# ML estimates for possibly hypothetical materials (not calculations)

At the ML-r2SCAN with HSE06 band edges level, the O self-interstitial in La2Mo3O12 (Pba2) (remark: further charges may be stable) shows a transition level ε(1+/0) measured from the VBM of 1.44 eV. At the ML model of the study of a defect (r2SCAN+rVV10, against HSE06's band edges) level, interstitial Ag in Sb16Se21S3 (P-1) (remark: further charges may be stable) shows a defect formation energy (DFE) with EF at the center of the band gap, under defect-favoring growth conditions of 0.46 eV. At the ML-r2SCAN+rVV10 level, the Te–Sr antisite pair in SrITeO6 (P21212) (charge: 0) shows a formation energy of a close antisite pair of 2.33 eV. At the ML-r2SCAN+rVV10 with HSE06 band edges level, the H interstitial in GaTe (C2/m) (at the defect's most favorable μ limit) (remark: further charges may be stable) shows a formation energy with the Fermi level at midgap of 1.65 eV. According to ML-r2SCAN, the (001) surface of Pd2AuIn (I4/mmm) has a workfunction of 4.62 eV. At the ML-r2SCAN with HSE06 band edges level, RhIn in contact with Si(110), with segregated Ti (remark: this method failed a lab check) shows a φBn of 0.58 eV. According to ML-r2SCAN+rVV10, the Sc2ZrS5 (001) surface (Pnma) has an E_vac − E_VBM of 6.62 eV. According to ML-r2SCAN+rVV10, ZrSi2(021) (Cmcm) deposited on CuAlTe2(110) (I-42d) (remark: this method failed a lab check) has a work of interfacial separation of 0.95 J/m2.